A fitted model's guesses for real and hypothetical materials:

We ran ML-r²SCAN on monoclinic Sn7SiO16 (C2) and found that its electronic polarizability volume is 35 Å³ per formula unit.
We ran ML-r²SCAN on tetragonal SrCo4Zn8 (I4/mmm) and found that its elastic tensor component C11 is 203 GPa.